README: all listed values are machine-learned estimates of what the stated method would give and should not be cited as calculations or measurements. Some random noise has been added.

Using estimated r2SCAN+rVV10, we find that the relaxed film-substrate work of separation for an interface holding F at 6.2 atoms per nm² between Au(001) and TiN(001) (rock salt structure) (remark: this method has passed no lab check, and failed one on pairs that react) is 0.30 J/m2.
As for Co(0001) on rock salt-type LiF(001) with a sheet density of 1.4e15 S atoms per cm² between them (remark: not checked against measurements), the relaxed work of separation (cost per unit area of detaching the film, with the impurity on the more favourable face) with estimated r2SCAN comes out at 0.1 J/m².
The short answer is that the estimated r2SCAN+rVV10 interfacial work of separation for the Ir(001)/rock salt-type TiN(001) interface after the addition of 5.0e14 atoms/cm² of Ti (remark: this method has passed no lab check, and failed one on pairs that react) is about 3.14 J/m².
Estimated r2SCAN predicts the work of separation (relaxed separated slabs minus the joined interface, per unit area, with the impurity on its preferred side) for Zn(0001) in contact with rutile-type TiO2(110) across an interface containing 6.5e14 B atoms per square centimetre (remark: not checked against measurements) to be 0.7 J/m².
Method: estimated r2SCAN; property: relaxed interfacial work of separation; structure: the Ag(111)/baddeleyite-type HfO2(001) junction incorporating an amount of F equivalent to 0.80 ML (remark: not checked against measurements); value: 1.32 J/m².
Result for LaB6(111) (calcium hexaboride structure) covered first with 6.0e14 Al atoms per square centimetre and then with K(110) (remark: this method has passed no lab check, and failed one on pairs that react), estimated r2SCAN+rVV10 level, interfacial work of separation (both surfaces relaxed, impurity retained by the one that binds it more strongly): about 1.07 J/m2.
For the TiN(001)/CrB-type NbB(010) junction incorporating S at a dose of 3.6e14 cm^-2 (remark: not checked against measurements), estimated r2SCAN gives the relaxed work of separation (impurity left on the energetically preferred surface) as about 0.3 J/m².
For the relaxed separation energy per unit area for TiN(001) on rhombohedral trifluoride-type AlF3(01-12) with 1.0e15 H atoms per square centimetre trapped beneath the film (remark: not checked against measurements), the estimated r2SCAN value is 0.7 J/m2.
The estimated r2SCAN+rVV10 result for the relaxed separation work of a layer of Sn(100) on a substrate of Ni2B(101) (CuAl2 structure) with N at 7.5 atoms per nm² sandwiched between them (remark: this method has passed no lab check, and failed one on pairs that react) is 1.3 J/m2.
If you need the relaxed work of separation for a layer of Mg(0001) on a substrate of anti-rutile-type Ti2N(111) with an amount of Cl equivalent to 3/4 ML sandwiched between them (remark: not checked against measurements), estimated r2SCAN gives about 0.4 J/m².
For the relaxed separation work of W(110) deposited over 5.5 atoms of O per square nanometre on fluorite-type ThO2(111) (remark: not checked against measurements), estimated r2SCAN yields 0.76 J/m².
